In0.5625Ga0.4375As0.1875P0.8125/Ga0.0625In0.9375P heterojunction grown on AlP0.3125Sb0.6875(001); ML-HSE06 with spin–orbit coupling (remark: this method failed a lab check); VBM of In0.5625Ga0.4375As0.1875P0.8125 relative to In0.9375Ga0.0625P 0.21 eV